# Surrogate-model predictions for possibly hypothetical materials (not first-principles results)

With ML-r2SCAN+rVV10, we obtain for amorphous Na₂O/Y₂O₃-doped Al₂O₃ (14 mol% Na₂O and 4 mol% Y₂O₃) (remark: a learned potential made the glass) a formation energy per atom (E_form) of -3.16 eV per atom.
With ML-r2SCAN+rVV10, we obtain for MnGaAlO₄ in I4̄, tetragonal (300 K) a κ_lat without phonon-isotope scattering of 15.2 W/m·K.
With ML-r2SCAN meta-GGA, we obtain for Sr₃Pt₃In in C2/m, monoclinic a formation energy from the elements of -0.86 eV per atom.
Calculations on Er₂Co(SO₄)₂(TeO₃)₂ in P1̄, triclinic with ML-r2SCAN+U yield a shear modulus of elasticity of 31.0 GPa.
With ML-HSE06 with spin–orbit coupling, we obtain for the Zn₀.₁₂₅Mg₀.₈₇₅S₀.₇₅Te₀.₂₅–InP heterointerface, pseudomorphic on Zn₀.₈₇₅Cd₀.₁₂₅Se(001) (remark: this method failed a lab check) a ΔEv (Zn₀.₁₂₅Mg₀.₈₇₅S₀.₇₅Te₀.₂₅ relative to InP) of -0.73 eV.
Calculations on Sr₂CuInO₃S in P4/nmm, tetragonal with ML-DFT (PBEsol) yield a formation energy from the elements of -1.93 eV per atom.
With ML-r2SCAN meta-GGA, we obtain for La₂Lu₆MnCo₃Te₄ in R3̄m, rhombohedral a shear modulus of elasticity of 38.7 GPa.
Calculations on MnVTcAuO₆ in P2/m, monoclinic with ML-HSE06 hybrid DFT yield a high-frequency dielectric constant ε∞ of 7.17.